Machine-learning estimates, not calculations

θ-Al2O3, Sr_Al-H_i pair by ML-estimated HSE06 -> binding energy (positive if they attract) (Fermi level at the valence band's top) 0.08 eV
In0.5Ga0.5As, with In and Ga in alternate (001) planes (the real alloy is mostly random), substitutional Si on the Ga site in the first coordination shell of Zr at a site normally held by Ga by ML-estimated HSE06 -> binding energy evaluated at the conduction band's bottom -0.25 eV